Surrogate-model predictions for real and hypothetical materials (not calculations)

With ML-HSE06, we obtain for a (010)-oriented Gd₈Ga₇Ag₂AsO₂₆ surface (space group Pna2₁, no. 33) (from the bulk band edges) a VBM depth below vacuum of 6.27 eV.
Calculations on the (10-11) surface of Na3P (space group P63/mmc) (from the bulk band edges) with ML-r2SCAN yield a VBM depth below vacuum of 2.60 eV.
Calculations on a (101̄0)-oriented InZrSbO₆ surface (space group P321, no. 150) (from the bulk band edges) with ML-HSE06 yield a VBM depth below vacuum of 8.66 eV.
With ML-r2SCAN+rVV10, we obtain for a (011̄)-oriented Na₂AgAsS₄ surface (space group P1̄, no. 2) (from the bulk band edges) a VBM depth below vacuum of 5.19 eV.
With ML-HSE06, we obtain for a (100)-oriented TiAs₂O₇ surface (space group C2/c, no. 15) (from the bulk band edges) a VBM depth below vacuum of 10.37 eV.
With ML-r2SCAN, we obtain for a (110)-oriented NH₄NaSO₄ surface (space group Pna2₁, no. 33) (from the bulk band edges) a VBM depth below vacuum of 6.50 eV.
Calculations on a (110)-oriented Mg₃InN₃ surface (space group P4/mmm, no. 123) (from the bulk band edges) with ML-HSE06 yield a VBM depth below vacuum of 4.51 eV.
Calculations on the (110) surface of AuInTe2 (space group Pbcn) (from the bulk band edges) with ML-HSE06 yield a VBM depth below vacuum of 5.56 eV.
With ML-HSE06, we obtain for a (0001)-oriented La₂(SO₄)₃ surface (space group R3̄, no. 148) (from the bulk band edges) a VBM depth below vacuum of 8.65 eV.
With ML-HSE06, we obtain for a (111)-oriented LiNbFeSi surface (space group F4̄3m, no. 216) (from the bulk band edges) a VBM depth below vacuum of 3.46 eV.
Calculations on a (001)-oriented CsLiTiO₃ surface (space group Cmcm, no. 63) (from the bulk band edges) with ML-r2SCAN yield a VBM depth below vacuum of 5.00 eV.
Calculations on a (100)-oriented ScSi₂F₁₂ surface (space group Pnma, no. 62) (from the bulk band edges) with ML-HSE06 yield a VBM depth below vacuum of 11.32 eV.
With ML-r2SCAN, we obtain for a (110)-oriented Sr₃GeO surface (space group P4̄, no. 81) (from the bulk band edges) a VBM depth below vacuum of 2.11 eV.
Calculations on the (10-14) surface of LaGaO3 (space group R-3c) (from the bulk band edges) with ML-r2SCAN+U yield a VBM depth below vacuum of 6.83 eV.
Calculations on the (10-11) surface of BaGe2O5 (space group P31) (from the bulk band edges) with ML-HSE06 yield a VBM depth below vacuum of 7.56 eV.
With ML-r2SCAN, we obtain for a (001)-oriented AuOCl surface (space group P4/nmm, no. 129) (from the bulk band edges) a VBM depth below vacuum of 7.49 eV.
With ML-r2SCAN+rVV10, we obtain for the (001) surface of Nb(Se2)(P2Se6) (space group Cmce) (from the bulk band edges) a VBM depth below vacuum of 5.40 eV.
With ML-HSE06, we obtain for a (331)-oriented ZrRuZnSn surface (space group F4̄3m, no. 216) (from the bulk band edges) a VBM depth below vacuum of 4.26 eV.
Calculations on the (10-14) surface of CrInF6 (space group R-3) (from the bulk band edges) with ML-r2SCAN+U yield a VBM depth below vacuum of 9.12 eV.
With ML-r2SCAN+rVV10, we obtain for the (11-2) surface of PdSe2O5 (space group C2/c) (from the bulk band edges) a VBM depth below vacuum of 5.49 eV.
Calculations on a (101)-oriented BaAgSF surface (space group P4/nmm, no. 129) (from the bulk band edges) with ML-r2SCAN yield a VBM depth below vacuum of 4.18 eV.
Calculations on the (111) surface of Na2CeNpS4 (space group P2/m) (from the bulk band edges) with ML-r2SCAN+rVV10 yield a VBM depth below vacuum of 3.33 eV.
Calculations on the (111) surface of BiN2F3 (space group P21/m) (from the bulk band edges) with ML-HSE06 yield a VBM depth below vacuum of 8.57 eV.
Calculations on a (130)-oriented BaLaNiTe₃ surface (space group Cmcm, no. 63) (from the bulk band edges) with ML-HSE06 yield a VBM depth below vacuum of 4.33 eV.
With ML-r2SCAN, we obtain for a (001)-oriented SrLaInS₄ surface (space group Pnma, no. 62) (from the bulk band edges) a VBM depth below vacuum of 5.55 eV.
With ML-r2SCAN, we obtain for a (010)-oriented SrPbSi₂O₆ surface (space group Cmcm, no. 63) (from the bulk band edges) a VBM depth below vacuum of 4.96 eV.
With ML-HSE06, we obtain for the (120) surface of Cu2MnGeS4 (space group Pmn21) (from the bulk band edges) a VBM depth below vacuum of 5.80 eV.
With ML-HSE06, we obtain for a (111̄)-oriented GdBiO₃ surface (space group P2₁/m, no. 11) (from the bulk band edges) a VBM depth below vacuum of 5.74 eV.
Calculations on a (110)-oriented WGeO₅ surface (space group C2/c, no. 15) (from the bulk band edges) with ML-r2SCAN yield a VBM depth below vacuum of 8.94 eV.
Calculations on a (201̄)-oriented Pu₂NBr₃ surface (space group C2/m, no. 12) (from the bulk band edges) with ML-HSE06 yield a VBM depth below vacuum of 5.52 eV.
Calculations on a (101)-oriented LaAgSe₂ surface (space group Pbcm, no. 57) (from the bulk band edges) with ML-HSE06 yield a VBM depth below vacuum of 5.70 eV.
With ML-HSE06, we obtain for a (001)-oriented KNaLa₂TiVO₈ surface (space group P4mm, no. 99) (from the bulk band edges) a VBM depth below vacuum of 3.30 eV.